Estimated by a model fitted to DFT

With ML-estimated r²SCAN+rVV10, we obtain for tetragonal Nb3Si2(100) with a fcc Ni(100) overlayer a work per unit area to separate the interface into two free surfaces of 4.8 J/m^2.